compound & space group & system & method & heat of solution from its element [eV] \\
\hline
Nb & No. 229 & silicon dissolved at low concentration & ML-DFT-r2SCAN & -1.10 \\
face-centered cubic Al & - & sulfur dissolved at low concentration & ML-DFT-r2SCAN & 0.82 \\